{"compound": "GaP0.3125Sb0.6875/GaAs0.5P0.375Sb0.125 heterojunction grown on Si0.5Ge0.5(001)", "method": "ML-HSE06+SOC", "remark": "this method failed a lab check", "electron barrier from the first layer into the second [eV]": 0.01}
{"compound": "In0.4375Ga0.5625As/In0.5625Al0.4375As heterojunction grown on In0.3125Al0.6875Sb(001)", "method": "ML-HSE06+SOC", "remark": "this method failed a lab check", "electron barrier from the first layer into the second [eV]": 0.50}
{"compound": "In0.3125Ga0.6875As0.375P0.625/AlAs on Si(001)", "method": "ML-HSE06+SOC", "remark": "this method failed a lab check", "electron barrier from the first layer into the second [eV]": -0.16}
{"compound": "GaAs0.9375Sb0.0625/Cd0.4375Mg0.5625Se heterojunction grown on InP(110)", "method": "ML-HSE06+SOC", "remark": "this method failed a lab check", "electron barrier from the first layer into the second [eV]": 0.47}